Task: estimate the ML-r2SCAN+rVV10 result for KCrP2S7 (space group No. 5).
Answer: mean lattice thermal conductivity with one isotope of each element at 300 K by the Boltzmann equation in r2SCAN 0.7 W/(m K)

Q: What does ML-r2SCAN meta-GGA give for the (11-1) surface of HfPbSe3 (space group P-1)?
A: The surface energy is 0.2 J/m².

Task: estimate the ML-r2SCAN+rVV10 with HSE06 band edges result for orthorhombic InGaN2 (110) [wurtzite (10-10)]/rhombohedral Ga2O3 (0001).
Answer: valence offset (film less substrate) 1.7 eV

Task: estimate the ML-r2SCAN+U result for Sm2MoO6 (space group I41/acd).
Answer: static dielectric constant 14